{"compound": "NiPdNbTe3", "space_group": "P21/m", "method": "ML-r2SCAN+rVV10", "E_form [eV/atom]": -0.41}
{"compound": "titanium carbide on a zinc oxide (000-1) substrate", "method": "ML-r2SCAN with HSE06 band edges", "remark": "this method failed a lab check", "n-type SBH [eV]": -0.15}
{"compound": "amorphous Sr50Si34Mg16 oxynitride with 37% N", "method": "ML-DFT-r2SCAN", "remark": "a learned potential made the glass", "form. energy [eV/atom]": -2.28}
{"compound": "SiGe (96.875% Ge)/SiGe (87.5% Ge) heterostructure grown on Si0.71875Ge0.28125(001)", "method": "ML-HSE06 + spin-orbit coupling", "remark": "this method failed a lab check", "CBO (Si0.125Ge0.875 − Si0.03125Ge0.96875) [eV]": -0.04}
{"compound": "Cs2Sn(NH2)6", "space_group": "P-3", "method": "ML-r2SCAN+rVV10", "K0 [GPa]": 17.8}
{"compound": "B9C2N9", "space_group": "Pm", "system": "Si(B)", "method": "ML-DFT-HSE06", "remark": "further charges may be stable", "charge-state transition level (+/0) referenced to the VBM [eV]": 2.94}
{"compound": "K in Pd at 650 K", "method": "ML-DFT-r2SCAN", "Gibbs free energy of grain boundary segregation [eV]": -0.95}
{"compound": "Hf3Ni3Sb4", "space_group": "I-43d", "method": "ML-r2SCAN, quasi-harmonic to first order", "r²SCAN orientation-averaged coefficient of linear thermal expansion at room temperature [ppm/°C]": 10.8}
{"compound": "monolayer PtS2 on Cd(10-10)", "method": "ML-r2SCAN+rVV10 with HSE06 band edges", "remark": "this method failed a lab check", "n-type SBH [eV]": 0.72}
{"compound": "cubic gallium phosphide (110) on a tungsten(110) (Im-3m) substrate", "method": "ML-r2SCAN+rVV10", "remark": "this method failed a lab check", "work of interfacial separation [J m-2]": 3.15}
{"compound": "LiGaGeSiN4", "space_group": "Pc", "method": "ML-DFT-r2SCAN", "E_form [eV/atom]": -0.83}
{"compound": "ZnRh2Se4", "space_group": "Fd-3m", "system": "N(Se)", "method": "ML-DD-RSH-CAM", "remark": "further charges may be stable", "charge-state transition level (0/−) referenced to the VBM [eV]": 0.57}
{"compound": "palladium(001)/antifluorite-structured lithium oxide (111)", "method": "ML-r2SCAN+rVV10", "remark": "this method failed a lab check", "work of separation (WoS) [J m-2]": 0.96}
{"compound": "bilayer SrAl2Te4", "method": "ML-r2SCAN+rVV10", "remark": "this method failed a lab check", "interlayer separation energy [J m-2]": 0.247}
{"compound": "LiAu2GaB8", "space_group": "Amm2", "method": "ML-DFT-PBEsol", "estimated bandgap energy [eV]": 0.00}
{"compound": "La2O3", "space_group": "Ia-3", "method": "ML-DFT-r2SCAN", "effective mass of electrons [m_0]": 0.70}